Neural-network predictions for known or invented materials

Calculations on Ti5Fe3MoW (P21/c, #14) with ML-DFT-PBEsol yield a bulk resistivity at room temperature of 37.0 μΩ·cm.
With ML-DFT-r2SCAN, we obtain for Sc8RhZn2 (C2/m) a modulus of elasticity in shear of 32.8 GPa.
With an ML model of the study of adsorption in HSE06+D4 (starting from r2SCAN's structures), we obtain for the (11-20) face of Ni2IrPd4Ru2Au3 (R3m, #160) a H adsorption energy (HSE06+D4) of -0.79 eV.
Calculations on Fm-3m HoS(100) on Cmc21 K2Se3(010) with ML-r2SCAN+rVV10 with HSE06 band edges (remark: this method failed a lab check; 4f levels left out) yield an n-type Schottky barrier height of 0.19 eV.
With an ML model of a dielectric-dependent hybrid + spin-orbit coupling, we obtain for β-Al0.5In0.5GaO3/β-Ga2O3, pseudomorphic on β-In0.25Ga1.75O3(−201) (remark: this method failed a lab check) an electron barrier from β-Al0.5In0.5GaO3 into β-Ga2O3 of -0.22 eV.
With an ML model of a dielectric-dependent hybrid + spin-orbit coupling, we obtain for β-Al1.25Ga0.75O3/β-Al0.75Ga1.25O3 on β-AlIn0.5Ga0.5O3(010) (remark: this method failed a lab check) an electron barrier from β-Al1.25Ga0.75O3 into β-Al0.75Ga1.25O3 of -0.50 eV.
With an ML model of the study of adsorption in HSE06+D4 (starting from r2SCAN's structures), we obtain for the (001) face of Ta2O5 (C2/c, #15) a HSE06-D4 adsorption energy of OH of 1.95 eV.
With ML-r2SCAN+rVV10 and HSE06, we obtain for RuP2F12 (P-1, #2) a high-frequency relative permittivity of 2.08.
Calculations on ScRu2Si2 (I4/mmm, #139) with ML-r2SCAN, from the Fermi surface yield a direction-averaged plasma frequency of 4.72 eV.
With ML-HSE06 + spin-orbit coupling, we obtain for AlAs/In0.6875Al0.1875Ga0.125P on InP(001) (remark: this method failed a lab check) a hole barrier from AlAs into In0.6875Al0.1875Ga0.125P of 0.07 eV.
Calculations on the ZnSe(001)/Sc3RuC4 interface with ML-DFT-r2SCAN yield a γ_int of -0.83 J/m^2.
Calculations on SrSc8Zn3O16 (I222, #23) with ML-DFT-r2SCAN yield a modulus of elasticity in shear of 71 GPa.